Surrogate-model predictions

Task: estimate the ML-estimated HSE06 hybrid DFT result for a pair made of a substitutional copper impurity at the hafnium site and a substitutional niobium impurity at the hafnium site in monoclinic hafnium dioxide (P21/c) (remark: shallow levels aren't counted).
Answer: (-2/-1) charge transition level below the CBM 2.84 eV